ML-r2SCAN meta-GGA gives orthorhombic Rh-Au-Zn compound Rh6AuZn5 (space group Immm, orthorhombic) a least unscreened plasma energy over polarisations of 4.2 eV.
ML-r2SCAN meta-GGA gives tetragonal Mn-Ru-Pt compound Mn2RuPt9 (space group P4/mmm, tetragonal) a width of hyperbolic range of 0.00 eV.